Machine-learning estimates, not calculations

We ran estimated r2SCAN+rVV10 on Pnma NiSi(111) on R-3m RbHoSe2(10-14) (remark: this method failed a lab check: work of separation) and found that its work of separation W$_{sep}$ is 1.07 J/m2. When the cubic ceria(111)/orthorhombic ruthenium diantimonide (010) interface is calculated with estimated r2SCAN+rVV10, the work of separation W$_{sep}$ is 0.63 J/m2. When P6/mmm YCu5(11-21) on P-6m2 WC(10-10) is calculated with estimated r2SCAN+rVV10, the work of separation W$_{sep}$ is 3.89 J/m2. When tungsten(110) on top of dinickel boride (101) (CuAl2 structure) is calculated with estimated r2SCAN+rVV10 (remark: this method has passed no lab check, and failed one on pairs that react), the work of separation W$_{sep}$ is 5.09 J/m2. We ran estimated r2SCAN+rVV10 on the B2 HoMg(110)/hexagonal BaAg$_5$(10$\bar{1}$0) interface and found that its work of separation W$_{sep}$ is 2.01 J/m2. We ran estimated r2SCAN+rVV10 on the monoclinic tantalum diantimonide (001)/bcc sodium(111) interface and found that its work of separation W$_{sep}$ is 1.54 J/m2. When the bcc molybdenum(111)/hexagonal AuSn(10$\bar{1}$0) interface is calculated with estimated r2SCAN+rVV10, the work of separation W$_{sep}$ is 3.01 J/m2. We ran estimated r2SCAN+rVV10 on copper(001) on top of ditantalum silicide (101) (CuAl2 structure) (remark: this method has passed no lab check, and failed one on pairs that react) and found that its work of separation W$_{sep}$ is 3.74 J/m2. When the tetragonal Mo$_3$B$_2$(110)/orthorhombic calcium chloride (110) interface is calculated with estimated r2SCAN+rVV10 (remark: this method failed a lab check: work of separation), the work of separation W$_{sep}$ is 0.72 J/m2. We ran estimated r2SCAN+rVV10 on the cubic LaCd(100)/tetragonal potassium tetrafluoroaluminate (001) interface (remark: this method failed a lab check: work of separation) and found that its work of separation W$_{sep}$ is 0.17 J/m2. When the cubic niobium-tin(110)/monoclinic copper germanium sulfide (010) interface is calculated with estimated r2SCAN+rVV10 (remark: this method failed a lab check: work of separation), the work of separation W$_{sep}$ is 3.74 J/m2. We ran estimated r2SCAN+rVV10 on P-31c Ti3O(0001) on P3121 Te(10-10) (remark: this method failed a lab check: work of separation) and found that its work of separation W$_{sep}$ is 3.15 J/m2. When the rhombohedral KYS$_2$(10$\bar{1}$4)/tetragonal lead titanate (100) interface is calculated with estimated r2SCAN+rVV10, the work of separation W$_{sep}$ is 1.71 J/m2. When the monoclinic niobium diantimonide (001)/monoclinic indium tantalate (11$\bar{1}$) interface is calculated with estimated r2SCAN+rVV10 (remark: this method failed a lab check: work of separation), the work of separation W$_{sep}$ is 1.71 J/m2. When Fm-3m Rh2P(100) on Fm-3m SrSe(100) is calculated with estimated r2SCAN+rVV10 (remark: this method failed a lab check: work of separation), the work of separation W$_{sep}$ is 1.68 J/m2. We ran estimated r2SCAN+rVV10 on the cubic thorium mononitride (100)/orthorhombic palladium monosilicide (011) interface and found that its work of separation W$_{sep}$ is 2.5 J/m2. We ran estimated r2SCAN+rVV10 on the rhombohedral Bi$_4$Se$_3$(0001)/cubic ZrMo$_2$(110) interface and found that its work of separation W$_{sep}$ is 2.9 J/m2. We ran estimated r2SCAN+rVV10 on the cubic rubidium bromide (100)/columbite magnesium niobate (010) interface and found that its work of separation W$_{sep}$ is 0.62 J/m2. When the tetragonal CoPt(100)/cubic zirconia(111) interface is calculated with estimated r2SCAN+rVV10 (remark: this method failed a lab check: work of separation), the work of separation W$_{sep}$ is 1.36 J/m2. We ran estimated r2SCAN+rVV10 on the Heusler Co$_2$FeSi(100)/C15 ZrW$_2$(111) interface and found that its work of separation W$_{sep}$ is 5.58 J/m2. We ran estimated r2SCAN+rVV10 on the cubic Ta$_3$Al$_2$C(100)/cubic magnesium ditelluride (100) interface (remark: this method failed a lab check: work of separation) and found that its work of separation W$_{sep}$ is 2.11 J/m2. We ran estimated r2SCAN+rVV10 on the hexagonal Ti$_2$AlC(0001)/MAX-phase Zr$_2$InN(0001) interface and found that its work of separation W$_{sep}$ is 3.85 J/m2. When the fcc nickel(110)/antifluorite sodium telluride (111) interface is calculated with estimated r2SCAN+rVV10 (remark: this method failed a lab check: work of separation), the work of separation W$_{sep}$ is 1 J/m2. We ran estimated r2SCAN+rVV10 on the cubic magnesium germanide (110)/orthorhombic calcium sulfate (001) interface and found that its work of separation W$_{sep}$ is 0.4 J/m2.